Machine-learning estimates, not calculations

Calculations on a TiRe(100)/W2C(111) junction with ML-estimated r²SCAN+rVV10 yield an interfacial work of separation of 6.19 J m⁻².
With ML-estimated r²SCAN+rVV10, we obtain for a HgPo(100)/Bi2OS2(001) junction (remark: this method failed a lab check: work of separation) an interfacial work of separation of 0.41 J m⁻².
Calculations on V(110) on TiC(001) (rock salt structure) with ML-estimated r²SCAN+rVV10 (remark: this method has passed no lab check, and failed one on pairs that react) yield an interfacial work of separation of 4.33 J m⁻².
With ML-estimated r²SCAN+rVV10, we obtain for CoAl(110) on PtCoO2(11−20) (delafossite structure) (remark: this method has passed no lab check, and failed one on pairs that react) an interfacial work of separation of 3.06 J m⁻².
Calculations on an Ar(110)/Ba4Sb2O(001) junction with ML-estimated r²SCAN+rVV10 yield an interfacial work of separation of 0.1 J m⁻².
With ML-estimated r²SCAN+rVV10, we obtain for Be(0001) on Ta2C(01−11) (anti-CdI2 structure) (remark: this method has passed no lab check, and failed one on pairs that react) an interfacial work of separation of 3.69 J m⁻².
With ML-estimated r²SCAN+rVV10, we obtain for a NbIr3(111)/ilmenite-type CaSnO3(0001) junction (remark: this method failed a lab check: work of separation) an interfacial work of separation of 1.03 J m⁻².
With ML-estimated r²SCAN+rVV10, we obtain for P-3m1 TiTe2(0001) on Pm-3m YAg(111) an interfacial work of separation of 1.61 J m⁻².